Output of a DFT surrogate for real and hypothetical materials:

When Ba8Ca13Y2Au (Cmmm) is calculated with ML-r2SCAN, the intraband plasma frequency is 1.38 eV.